According to ML-r2SCAN, Pt2 Sn2 Ta1 Y1 [I4̄2d] has an electron effective mass in the ab plane of 0.8 mₑ.
At the ML-r2SCAN+U level, Ni2 O9 Ta2 Zn2 [P3̄c1] shows an electron effective mass in the ab plane of 2.3 mₑ.
At the ML-r2SCAN level, F5 K1 Te1 [P4/nmm] shows an electron effective mass in the ab plane of 1.1 mₑ.
At the ML-r2SCAN+rVV10 level, Br6 In2 Na1 Pb1 [R3] shows an electron effective mass in the ab plane of 2.2 mₑ.
At the ML-r2SCAN+rVV10 level, BaThCl6 [R-3m] shows an electron effective mass in the ab plane of 15 mₑ.
According to ML-r2SCAN+rVV10, Al2 Cl8 Sr1 [I4₁/acd] has an electron effective mass in the ab plane of 0.5 mₑ.
At the ML-r2SCAN level, B2 Bi2 O15 Ra1 Ti4 [I4/mmm] shows an electron effective mass in the ab plane of 1.2 mₑ.
According to ML-r2SCAN+U, Cr2 F11 K1 Pb2 [I4/mmm] has an electron effective mass in the ab plane of 3 mₑ.
According to ML-r2SCAN, Ni1 O6 Te1 Zr1 [P312] has an electron effective mass in the ab plane of 0.6 mₑ.
At the ML-r2SCAN level, FrAg2NbO4 [I-42m] shows an electron effective mass in the ab plane of 0.5 mₑ.
At the ML-r2SCAN level, As5 B1 Ca6 O20 [P4̄] shows an electron effective mass in the ab plane of 0.6 mₑ.
At the ML-r2SCAN+rVV10 level, Pa2 Se6 Sr1 [P3̄1m] shows an electron effective mass in the ab plane of 15 mₑ.
At the ML-r2SCAN+U level, Mg1 Mn3 O7 [R3̄] shows an electron effective mass in the ab plane of 1.7 mₑ.
At the ML-r2SCAN level, B15 Ba1 K7 O30 Y2 [R32] shows an electron effective mass in the ab plane of 0.7 mₑ.
According to ML-r2SCAN+U, Br12 Cd1 In1 Rb2 U2 [P312] has an electron effective mass in the ab plane of 26 mₑ.
At the ML-r2SCAN+rVV10 level, As1 Ca2 Rb2 Sb1 [P3m1] shows an electron effective mass in the ab plane of 0.27 mₑ.
According to ML-r2SCAN+rVV10, Br1 Cl3 Gd2 H2 [P3m1] has an electron effective mass in the ab plane of 30 mₑ.
At the ML-r2SCAN+rVV10 level, Mg1 Se4 Si1 Tl2 [R3̄m] shows an electron effective mass in the ab plane of 0.4 mₑ.
According to ML-r2SCAN, Ba3 Hf2 S9 Sn1 [P3̄m1] has an electron effective mass in the ab plane of 0.23 mₑ.
At the ML-r2SCAN+rVV10 level, RbTlB2Cl8 [R-3] shows an electron effective mass in the ab plane of 1.4 mₑ.
According to ML-r2SCAN+rVV10, Hg1 I1 Te1 Tl1 [P3m1] has an electron effective mass in the ab plane of 0.3 mₑ.
At the ML-r2SCAN level, Ni1 S14 Sn2 Y6 [P3] shows an electron effective mass in the ab plane of 11 mₑ.
According to ML-r2SCAN, O6 Sr1 Te1 Zr1 [P312] has an electron effective mass in the ab plane of 0.6 mₑ.
According to ML-r2SCAN, As1 Ce1 Mg1 O1 [R3̄m] has an electron effective mass in the ab plane of 4 mₑ.
According to ML-r2SCAN+rVV10, Cs4 S1 Te1 [P4/mmm] has an electron effective mass in the ab plane of 0.4 mₑ.
According to ML-r2SCAN+rVV10, Cl1 P1 Ra2 [R3̄m] has an electron effective mass in the ab plane of 0.5 mₑ.
At the ML-r2SCAN level, Br1 Ca6 Cl2 N3 [P3̄m1] shows an electron effective mass in the ab plane of 0.6 mₑ.
At the ML-r2SCAN level, Ca1 Cl1 O6 Tm1 [P3̄1c] shows an electron effective mass in the ab plane of 0.9 mₑ.
At the ML-r2SCAN+rVV10 level, K5LiS2Te [P4/mmm] shows an electron effective mass in the ab plane of 0.4 mₑ.
At the ML-r2SCAN+rVV10 level, Gd1 I1 Po1 [P4/nmm] shows an electron effective mass in the ab plane of 0.6 mₑ.
At the ML-r2SCAN level, CsYCu2F8 [P3] shows an electron effective mass in the ab plane of 20 mₑ.
At the ML-r2SCAN+U+rVV10 level, Cl4 Co1 Cu1 Tl1 [I4̄] shows an electron effective mass in the ab plane of 19 mₑ.